Values estimated by a neural network.

ML-r2SCAN run on (100)-oriented Mg5Ta6Sb4O30 surface (No. 26) finished: VBM depth below vacuum = 7.1 eV
an ML model of the study of adsorption in HSE06+D4 (starting from r2SCAN's structures) run on (11-20)-oriented Zr2CoAs3 surface (No. 160) finished: H adsorption energy (HSE06+D4) = -0.8 eV